Machine-learning estimates, not calculations

- Al2O3 (R-3c), interstitial Zr diffusion, corundum, charge 0: estimated r2SCAN migration barrier 2.31 eV
- SiC, Zr(i) in charge state +1, 4H: surrogate HSE06 migration enthalpy 2.36 eV